These calculated values have been blurred a little, so none is exact

approximate HSE06 predicts that the V_Mg defect and the Ga_Mg substitutional defect side by side in rock-salt MgO has an association energy for Ga_Mg(+1) + v_Mg(0) → Ga_Mg–v_Mg(+1) of 0.09 eV.